Machine-learning estimates, not calculations

crystal	theory	work per unit area to separate the interface into two free surfaces [J/m2]
Nd (0001) grown on cubic TaN (100)	estimated r2SCAN+rVV10	2.24